Approximate values from a learned model for possibly hypothetical materials

We ran ML-DFT-r2SCAN on the a-SiO2/a-HfO2 heterostructure with a ternary oxide interlayer of 75 cation% Ac and 25 cation% Sr (remark: a learned potential made the glass; this method failed a lab check; the HfO2 is largely crystalline) and found that its ΔVt is -0.756 V.
We ran ML-r2SCAN+rVV10 on I-42d CuGaTe2(110) on P42/mnm TiO2(100) (remark: this method failed a lab check) and found that its interfacial work of separation is 0.36 J/m².
When P42/mnm MgTa2O6(101) on Pnna GeAsSe(001) is calculated with ML-r2SCAN+rVV10 with HSE06 band edges, the barrier height for holes going from MgTa2O6 to GeAsSe is -1.53 eV.
When a-La29.9Si11.1O43.1N15.9 is calculated with ML-DFT-r2SCAN (remark: a learned potential made the glass), the formation energy is -2.85 eV atom⁻¹.
When interstitial Se in MgIn2SnAs4 [I-42m] is calculated with an ML model of the study of a defect (r2SCAN+rVV10, against HSE06's band edges) (remark: further charges may be stable), the defect formation energy (DFE) with E_F at the center of the band gap, under defect-favoring growth conditions is 2.52 eV.
We ran ML-r2SCAN+rVV10 on Zn2Co(100) surface [Cmcm, no. 63] and found that its WF is 4.49 eV.
We ran ML-r2SCAN+rVV10 with HSE06 band edges on a rhombohedral MgTiO3(0001)/hexagonal CdSe(10-10) junction and found that its barrier height for holes going from MgTiO3 to CdSe is -1.93 eV.
When a TiN(100) contact to 1L MoSe2 is calculated with ML-r2SCAN+rVV10 with HSE06 band edges (remark: this method failed a lab check), the n-type Schottky barrier height is 0.21 eV.
We ran ML-r2SCAN with hybrid band edges on the amorphous Nb0.9Hf0.1O2.45–InAlAs2 interface (remark: a learned potential made the glass; this method failed a lab check) and found that its conduction-band offset ΔE_c (Nb0.9Hf0.1O2.45 relative to InAlAs2) is 0.37 eV.
When Sc4Fe3B8Ru8Pt3 [Pbam] is calculated with ML-DFT-r2SCAN, the compression modulus is 238 GPa.
We ran ML-r2SCAN+rVV10 on amorphous La-K-Si-O (cation ratio La:K:Si = 63:28:9) (remark: a learned potential made the glass) and found that its formation energy is -3.29 eV atom⁻¹.
We ran ML-r2SCAN+rVV10 on a film of cubic Au(111) on cubic Cu3VSe4(110) (remark: this method failed a lab check) and found that its interfacial work of separation is 0.99 J/m².